Predictions of a model fitted to DFT for possibly hypothetical materials (not calculations).

According to ML-r2SCAN+U, trigonal AgKPaCl6 (P-31c, #163) has a total magnetic moment per atom of 0.103 μB/atom.
According to ML-r2SCAN, MnFe2S4 (I-42m) has a total magnetic moment per atom of 0.003 μB/atom.